ML-r²SCAN+rVV10 predicts that monoclinic H₁₈K₆O₄Se₁₃Ta₂ in P2₁/c has an electron band mass of 3.7 m0.